Estimates, from a fitted model

For each compound: ML-estimated band gap [electron volts]; ML-estimated Debye temperature [kelvin]; ML-estimated Young's modulus [GPa]; ML-estimated formation enthalpy per atom [eV/atom]; ML-estimated volume per atom [Å³]
Na₀.₉₄K₀.₀₆I 5.69, 162, 20.7, -1.50, 34.5
Sr₀.₇Co₀.₃F₂ 4.61, 380, 84, -3.61, 14.21
Al₃In₂N₅ 3.23, 605, 238, -0.98, 12.16
YAl₃S₆ 3.17, 361, 73, -1.62, 21.0
Ba₄ReMn₃O₁₂ 0.90, 365, 139, -2.57, 13.43
Zn₀.₅₅Cd₀.₄₅S 2.92, 272, 67, -0.90, 22.0
MgCd₂O₃ 3.10, 411, 146, -1.88, 12.05
Cs₀.₈₅Rb₀.₁₅I 5.81, 122, 17.1, -1.79, 47.9
Co₂Nb₆Te₂O₂₁ 2.43, 409, 133, -2.30, 12.76
O0.4Se0.6 2.66, 175, 25.0, -0.41, 21.0
KCl₀.₀₃Br₀.₉₇ 7.20, 171, 19.1, -2.05, 35.9
KGaGe₃Se₈ 2.27, 188, 34.4, -0.60, 27.4
Ag₀.₆₅Sb₀.₁₈Bi₀.₂₇I₂ 1.65, 109, 19.2, -0.34, 37.1
Fe1.96K0.04O3 2.13, 571, 206, -1.72, 10.31
La₁.₇Sb₀.₃YO₄Br 3.75, 311, 97, -3.39, 17.77
Ba₂.₅Sr₀.₅Ag₂Ge₂S₈ 2.72, 241, 54, -1.28, 24.9